Machine-learning estimates, not calculations

compound & case & functional & remark & -4/-6 level, VBM-referenced [eV] \\
\hline
monoclinic HfO2 & C on Hf's site next to Fe on Hf's site & ML-estimated HSE06 & shallow levels aren't counted & 5.47 \\